Properties predicted by machine learning for real and hypothetical materials.

With ML-r2SCAN+rVV10 with HSE06 band edges, we obtain for a NbN (10-10) [P-6m2] contact to CdS (100) [F-43m] (remark: this method failed a lab check) a Schottky barrier height for electrons of 1.30 eV.
Calculations on ZrAl3 (001) [I4/mmm] on top of Si3N4 (10-10) [P31c] with ML-r2SCAN+rVV10 (remark: this method failed a lab check) yield an ideal work of separation of 2.72 J/m².
Calculations on Ga1 Li3 Pt2 (No. 164) with ML-r2SCAN yield an estimated E_gap of 0.00 eV.
Calculations on the Al (111)–K-terminated KMgF3 (001) interface with ML-r2SCAN+rVV10 with HSE06 band edges yield a Schottky barrier height for electrons of 3.66 eV.
With ML-r2SCAN, we obtain for Cu1 Mn1 Pd6 (No. 225) an estimated E_gap of 0.00 eV.
Calculations on a ZrS (001) [P4/nmm] contact to LuNbO4 (010) [C2/c] with ML-r2SCAN+rVV10 with HSE06 band edges (remark: this method failed a lab check) yield a Schottky barrier height for electrons of 0.46 eV.
Calculations on As3 Te4 (No. 166) with ML-PBEsol yield a ρ(300 K) of 29.8 micro-ohm cm.
With an ML model of a dielectric-dependent hybrid with spin–orbit coupling, we obtain for the junction between KTa0.25Nb0.75O3 and La0.5Bi0.5ScO3 grown on KTaO3(001) (remark: this method failed a lab check) a valence-band offset (first layer minus the second layer) of -0.81 eV.
Calculations on I7 Os1 Tb3 (No. 63) with ML-r2SCAN yield an effective mass of holes of 2.35 m_e.
With ML-r2SCAN+rVV10, we obtain for As4 Ba12 N1 P3 (No. 15) a formation energy of -1.22 eV per atom.
Calculations on a single Ca ↔ Sc site swap in Ca3 La1 Sb2 Sc2 (No. 148) (charge: 0) with ML-r2SCAN+rVV10 yield a formation energy of a close antisite pair of 0.22 eV.
Calculations on AlAs0.9375P0.0625/In0.0625Al0.9375As on InP(001) with ML-HSE06 with spin–orbit coupling (remark: this method failed a lab check) yield a valence-band offset (first layer minus the second layer) of -0.03 eV.
Calculations on Y6OsI10 (P-1) with ML-r2SCAN yield a compression modulus of 16.6 GPa.
Calculations on Ge3 Ti13 (No. 25) with ML-r2SCAN yield a plasma frequency ωp of 1.63 eV.
Calculations on SiO2/HfO2 (amorphous, dipole layer: Ta oxide, cation dose: 3.6×10¹⁴/cm²) with ML-r2SCAN (remark: a learned potential made the glass; this method failed a lab check; the HfO2 is largely crystalline) yield a Vth shift of -0.220 V.
Calculations on a (10-11) slab of La2 Rh3 Sn1 (No. 166) with ML-r2SCAN yield a WF of 2.75 eV.
Calculations on a (10-11) slab of O1 Sn1 (No. 189) with an ML model of the study of adsorption in HSE06 (starting from r2SCAN+rVV10's structures) yield an E_ads of CO (HSE06) of -0.21 eV.
With ML-r2SCAN with hybrid band edges, we obtain for 1L MoS2 with an amorphous Dy0.8Zr0.2O1.6 overlayer (remark: a learned potential made the glass; this method failed a lab check; 4f levels left out) an electron barrier height of 3.30 eV.
With ML-RPBE, we obtain for a (001) slab of Ag4 Fe1 S4 (No. 121) an energy of hydrogen adsorption with the revised Perdew–Burke–Ernzerhof (RPBE) functional of 0.17 eV.
Calculations on amorphous Si25.4Ge11.9O38.9N23.8 with ML-r2SCAN with HSE06's shift (remark: a learned potential made the glass; this method failed a lab check) yield an estimated Tauc band gap of 4.39 eV.
With ML-r2SCAN, we obtain for the interface between Ru3La and amorphous HfSiO4 (remark: a learned potential made the glass) an unrelaxed Wad of 1.70 J/m².
With ML-r2SCAN, we obtain for CrAu14Al (Amm2) a compression modulus of 146 GPa.
Calculations on a (110) slab of Li3 Sb1 (No. 223) with ML-r2SCAN yield an IP of 3.32 eV.
With ML-r2SCAN, we obtain for the (111) surface of LaRu2GeP (I4mm) a WF of 3.93 eV.
With ML-HSE06, we obtain for Cr1 Fr2 H5 (No. 123) an estimated E_gap of 3.70 eV.
Calculations on amorphous Si43Y37Zr15B5 oxide with ML-r2SCAN+rVV10 (remark: a learned potential made the glass) yield a density (d) of 3.97 g/cm³.
Calculations on the (221) surface of Li6Pd (Cmcm) with ML-PBEsol yield a WF of 3.03 eV.
With ML-HSE06 with spin–orbit coupling, we obtain for the junction between In0.0625Al0.75Ga0.1875N and AlN grown on GaN(0001) (remark: this method failed a lab check) a valence-band offset (first layer minus the second layer) of 0.06 eV.
With ML-r2SCAN, we obtain for Au4 Cr1 Pd3 (No. 71) an estimated E_gap of 0.00 eV.
Calculations on the junction between PbHf0.75Ti0.25O3 and PbZr0.5Ti0.5O3 grown on BaSn0.5Ge0.5O3(001) with an ML model of a dielectric-dependent hybrid with spin–orbit coupling (remark: this method failed a lab check) yield a conduction-band offset (second layer minus the first layer) of 0.05 eV.
Calculations on a (103) slab of Co1 Ge1 Mn1 (No. 129) with ML-r2SCAN yield a specific surface energy of 1.53 J/m².
Calculations on the interface between Ni2In and AlAs (001) with ML-r2SCAN yield an interfacial energy σ of 0.44 J/m².